Within ML-r2SCAN meta-GGA, the (11-1) face of Al1 Cu2 Ga1 S1 Se3 (P1) is found to have a surface energy of 0.47 J/m2.
The (031) surface of CaCuIrO4 (Imma) was studied in ML-r2SCAN meta-GGA, where its work function equals 4.00 eV.
Within ML-r2SCAN+rVV10, La6 Sb5 Se1 (C2/m) is found to have a plasma frequency of 2.68 eV.
Within ML-r2SCAN meta-GGA, O5 Si1 W1 (Pnma) is found to have a static dielectric constant of 15.9.
1L PtTe2 on a CuZn(110) electrode was studied in ML-r2SCAN+rVV10 with HSE06 band edges (remark: this method failed a lab check), where its electron barrier equals 0.75 eV.
Within ML-HSE06 hybrid DFT, BaPbBr2F2 (P4mm) is found to have an estimated band gap of 4.43 eV.
Within ML-r2SCAN meta-GGA, amorphous indium tin tungsten oxide (In0.92Sn0.05W0.03O1.57) (remark: a learned potential made the glass) is found to have a static dielectric constant of 16.7.
The (010) face of Nb2 Rh1 Te6 (C2/m) was studied in ML-r2SCAN+rVV10, where its work function equals 4.99 eV.